A fitted model's guesses for possibly hypothetical materials (not calculations):

crystalline PdMg on an a-ZrO2 substrate, with 2 O/nm² at the interface / ML-r²SCAN (remark: a learned potential made the glass; this method failed a lab check) / effective work function (EWF): 4.0 eV
glassy Si0.26As0.39Te0.35 / ML-r²SCAN+rVV10 (remark: a learned potential made the glass) / mass density: 4.5 g/cm3
Bi5Rh3Ce2 (space group Cmc2_1, orthorhombic) / ML-r²SCAN / formation energy: -0.6 eV/atom
SnO2 (space group P4_2/mnm, tetragonal), point defect B_Sn / ML-DD-RSH-CAM (remark: further charges may be stable) / ε(0/−1) − Ev: 2.3 eV
LaScO3/KTa0.25Sb0.75O3 interface on LaLuO3(001) / an ML model of a dielectric-dependent hybrid with spin–orbit coupling (remark: this method failed a lab check) / CBM of KTa0.25Sb0.75O3 relative to LaScO3: -3.9 eV
a-Hf0.9Al0.1O1.95/GaAs interface / ML-r²SCAN with hybrid band edges (remark: a learned potential made the glass; this method failed a lab check) / conduction-edge offset (barrier for electrons): 2.1 eV
Co4MnLu (space group F-43m, cubic) / ML-OFR2 / estimated VBM–CBM gap: 0.0 eV
ML HfSe2 supported on CoSi2(110) / ML-r²SCAN+rVV10 with HSE06 band edges (remark: this method failed a lab check) / electron barrier height: 0.3 eV